Estimated by a model fitted to DFT

Within estimated r2SCAN+rVV10, Cc Ga2Se3(010) on Fm-3m Mg2Ge(110) is found to have an interfacial work of separation of 0.96 J m-2.